Estimates, from a fitted model

# ML-estimated energy gap [electron-volts]; ML-estimated Vickers hardness [GPa]; ML-estimated highest zone-centre phonon frequency [wavenumbers]; ML-estimated thermal conductivity κ [W/(m K)]; ML-estimated compression modulus [GPa]
SmScO2.76Se0.24 4.03 8.5 634 2.66 153
KLi2I3O9 4.25 2.23 825 0.89 29.7
Ba6Ga2SnS11 2.78 2.67 404 0.80 41.9
KBiTe2 0.58 0.73 132 0.78 28.4
CsPd0.59Ge0.41Br3 1.53 1.20 247 0.454 17.3
Rb2Ti3Mn3In12O28 2.64 7.5 741 2.34 150
KEu2(CN2)2F3 2.54 4.40 1480 3.55 59
TbDy0.5V2Bi0.5O8 2.95 5.9 901 3.38 124
Ca6Bi3P5O21 3.69 4.79 1030 1.78 85
KIn5S8 2.19 2.09 351 1.66 49.1
InSnAs0.95P0.05Se 0.48 2.12 258 2.02 36.6
Li2SiTeO6 5.12 4.72 875 4.19 100
Gd5Na3BeO10 5.23 6.5 730 1.57 108
SrTiCdS4 2.19 2.56 431 1.04 40.8
Ga0.98Al0.02As [F-43m] 1.46 6.7 314 20.3 74
Zn0.63Mn0.37Te [F-43m] 2.18 1.26 203 3.25 42.5
K2LiAsS4 2.96 1.22 478 1.27 20.6
Hg0.04Zn0.96Se 2.33 1.35 222 5.5 63
Y3AsS5Br2 2.39 2.05 378 1.17 39.4
Fe2.397Te0.294Mn0.294O4 1.73 8.1 704 4.15 167
LiPrMo0.25W1.75O8 3.87 4.60 957 2.26 96
CsCdI3 3.25 0.57 154 0.335 13.7
MgZnGe2As4 1.29 6.2 314 5.9 66
Zn0.02Cd0.98Se 1.74 0.82 196 5.2 53